Surrogate-model predictions

ML-DFT-HSE06 run on hafnium(IV) oxide (HfO2) (Pca21), complex of a C interstitial and substitutional Si on the Hf site (C(i)–Si(Hf)) finished: binding energy E_b for Si(Hf)[0] + C(i)[4+] → (Si(Hf)–C(i))[4+] (isolated defects minus complex) = 2.06 eV